# Predictions of a model fitted to DFT

Al$_5$Nb$_4$Au (space group P4/mmm, #123)
functional: ML-r2SCAN meta-GGA
real dielectric function ε$_1$(633 nm): -2.9

Ir$_{20}$Bi$_3$Zr$_2$La$_5$ (space group P-3m1, #164)
functional: ML-r2SCAN meta-GGA
real dielectric function ε$_1$(633 nm): 0.3

Rh2MoIn (space group P4/mmm)
functional: ML-r2SCAN meta-GGA
real dielectric function ε$_1$(633 nm): -2.2

MgFeMnCr (space group R3m, #160)
functional: ML-r2SCAN meta-GGA
real dielectric function ε$_1$(633 nm): 1.8